Please note that all values here are machine-learned estimates of the indicated method's results, not actual calculations or measurements. Some random noise has been added.

The table lists the estimated r2SCAN relaxed work of adhesion for a film of CuZn(110) on La2O3(0001) (A-type sesquioxide structure) with an amount of O equivalent to 1/3 ML at the interface (remark: not checked against measurements) as about 1.3 J/m².
Method: estimated r2SCAN; property: relaxed work of adhesion; structure: an interface holding a sheet density of 9.2e14 H atoms per cm² between Ag(111) and calcium hexaboride-type YB6(111) (remark: not checked against measurements); value: 0.6 J/m2.
The estimated r2SCAN data give the relaxed adhesion energy (work per area to split the interface, minimized over which surface keeps the impurity) for Ir(001)/TiN(001) (rock salt structure) with Mn at a coverage of 3/4 ML between film and substrate (remark: not checked against measurements) as about 3.0 J/m2.
The estimated r2SCAN prediction for the interfacial work of separation of the Co(0001)/Al-ended LiAlO2(101) (γ-LiAlO2 structure) stack with N at a dose of 7.2e14 cm^-2 between the layers (remark: not checked against measurements) is 0.7 J/m².
Estimated r2SCAN predicts the interfacial work of separation (both surfaces relaxed, impurity retained by the one that binds it more strongly) for RuAl(110) deposited over 0.83 ML of H on rock salt-type VC(110) (remark: not checked against measurements) to be 1.9 J/m².
For the relaxed adhesion energy (work per area to split the interface, minimized over which surface keeps the impurity) for the interface between Sn(100) and NbN(001) (rock salt structure) containing S at 1.20 monolayer coverage (remark: this method has passed no lab check, and failed one on pairs that react), the estimated r2SCAN+rVV10 value is 0.6 J/m2.
Evaluating the relaxed film-substrate work of separation for the interface between Ag(111) and C49-type TiSi2(111) containing H at 5.8 atoms per nm² (remark: not checked against measurements) with estimated r2SCAN gives 1.1 J/m².
Note on a layer of In(101) on a substrate of paratellurite-type TeO2(101) with B at an areal density of 9.3 nm^-2 sandwiched between them (remark: this method failed a lab check: a work of adhesion's change between two substrates): relaxed interfacial work of separation with estimated r2SCAN+rVV10 is about 0.5 J/m².
Estimated relaxed work of separation (impurity left on the energetically preferred surface) for Cu(001)/rutile-type RuO2(100) with F at 8.4 atoms per nm² between film and substrate (remark: not checked against measurements) (estimated r2SCAN): about 1.31 J/m2.
Evaluating the relaxed adhesion energy (work per area to split the interface, minimized over which surface keeps the impurity) for Ni(001) in contact with β-gallia-type Ga2O3(010) across an interface containing 5.8e14 atoms/cm² of H (remark: this method failed a lab check: a work of adhesion's change between two substrates) with estimated r2SCAN+rVV10 gives 2.0 J/m2.
